interface of InxAl1−xN (x = 0.25) with CdxZn1−xO (x = 0.1875) on ZnO(0001) / ML-HSE06 + SOC (remark: this method failed a lab check) / hole barrier from In0.25Al0.75N into Cd0.1875Zn0.8125O: -0.35 eV
Sr3Hf/SiO2 / ML-r2SCAN (remark: a learned potential made the glass) / unrelaxed work of separation: 3.10 J m⁻²
cubic Co21Ge2N6 (space group Fm-3m, cubic) / ML-PBEsol / bulk modulus B: 272 GPa
orthorhombic Cd2GaGe2N5 (space group C222_1, orthorhombic), (011) surface / ML-r2SCAN / surface energy γ: 1.66 J m⁻²
rhombohedral magnesium zirconate (MgZrO3) (space group R-3, rhombohedral) / ML-r2SCAN0 / electronic contribution to the dielectric constant: 3.47
hexagonal ScZn2 (space group P6_3/mmc, hexagonal) / ML-r2SCAN / modulus of rigidity (G): 59 GPa
RuAl(110) on VSi2(11−21) (C40 structure) / ML-r2SCAN+rVV10 (remark: this method failed a lab check) / interfacial cleavage energy: 4.10 J m⁻²
Ho0.7Mg0.3O1.35 on a 4H-SiC substrate / ML-r2SCAN with hybrid band edges (remark: a learned potential made the glass; this method failed a lab check; 4f levels left out) / conduction band offset (CBO, Ho0.7Mg0.3O1.35 relative to 4H-SiC): -0.09 eV